At the ML-r²SCAN level, intermetallic Sc2Zr3Zn2 (space group R3m) shows a Drude plasma frequency of 1.47 eV.
According to ML-r²SCAN, Mg3Zn2Cu5Ge5 (space group Pnma) has an estimated band gap E_g of 0.00 eV.
At the ML-r²SCAN level, MgSc2ZrO6 (space group R3) shows a low-frequency dielectric constant of 17.3.
According to ML-HSE06 + SOC, the AlxGa1−xN (x = 0.375)/InxAl1−xN (x = 0.125) heterojunction grown on Al0.4375In0.5625N(10−10) (remark: this method failed a lab check) has a band offset CBM(In0.125Al0.875N) − CBM(Al0.375Ga0.625N) of 0.27 eV.